Machine-learning estimates, not calculations

Fd-3m SrPd2(100)/P63/mmc NiSb(10-11) junction | estimated r2SCAN+rVV10 | interface separation energy 2.31 J m⁻²
Cmcm CaTi2O4(010)/Pm-3m YbHg(110) junction | estimated r2SCAN+rVV10 | interface separation energy 1.93 J m⁻²
F-43m ScNiSb(110)/P-62m SrAs(10-10) junction | estimated r2SCAN+rVV10 | interface separation energy 1.68 J m⁻²
Fm-3m ZrB12(100) on F-43m InAs(100) | estimated r2SCAN+rVV10 (remark: this method failed a lab check: work of separation) | interface separation energy 1.61 J m⁻²
Fddd TiSi2(010)/Fm-3m SrCl2(111) junction | estimated r2SCAN+rVV10 (remark: this method failed a lab check: work of separation) | interface separation energy 0.77 J m⁻²
I-42d CdSnAs2(100) on P-4m2 InGaAs2(001) [zincblende (100)] | estimated r2SCAN+rVV10 | interface separation energy 0.63 J m⁻²
Cr(110)/monazite-structured LaPO4(001) stack | estimated r2SCAN+rVV10 (remark: this method failed a lab check: a work of adhesion's change between two substrates) | work of interfacial separation per unit area 1.29 J m⁻²
Pm-3m ZrIr3(100)/I4/mmm Ba3In2O6(001) junction | estimated r2SCAN+rVV10 (remark: this method failed a lab check: work of separation) | interface separation energy 1.89 J m⁻²
C2221 Y3TaO7(110) on R-3m YOF(0001) | estimated r2SCAN+rVV10 | interface separation energy 1.75 J m⁻²
R-3m SnSb2Te4(0001) on R-3m KPrO2(10-14) | estimated r2SCAN+rVV10 | interface separation energy 0.45 J m⁻²
Pm-3m AuZn(111)/Pm-3m Cu3Au(110) junction | estimated r2SCAN+rVV10 | interface separation energy 2.84 J m⁻²
I-42d CdSnAs2(110) on P4/nmm PbBrF(001) | estimated r2SCAN+rVV10 | interface separation energy 0.29 J m⁻²
P63/mcm Ti5Si3(10-10)/Ia-3 Lu2O3(110) junction | estimated r2SCAN+rVV10 (remark: this method failed a lab check: work of separation) | interface separation energy 2.31 J m⁻²
Pmn21 Ag3AsS4(110)/Pmn21 AgCd2GaS4(110) junction | estimated r2SCAN+rVV10 | interface separation energy 0.69 J m⁻²
F-43m AlSb(111)B on F-43m InP(111)B | estimated r2SCAN+rVV10 | interface separation energy 1.46 J m⁻²
Rh(001)/anti-CdI2-structured Ta2C(01−12) stack | estimated r2SCAN+rVV10 (remark: this method has passed no lab check, and failed one on pairs that react) | work of interfacial separation per unit area 5.01 J m⁻²